Al3Cu2Ni in R-3m, no. 166 / ML-GGA-PBEsol / resistivity ρ at 300 K 5.9 μΩ-cm